Output of a DFT surrogate (not simulated directly):

1. Tm8CaB8Te8C14 (P-1, #2): ML-r²SCAN shear modulus 33.7 GPa
2. WZrBa2O6 (P-1, #2): ML-HSE predicted band gap 0.73 eV
3. Ta39Sc6Hf3C22Se5 (P4/nmm, #129): ML-r²SCAN energy of formation -0.74 eV/atom
4. (10-1)-oriented ZnAgPO4 surface (P21/c, #14), from the bulk band edges: ML-r²SCAN ionization energy 6.59 eV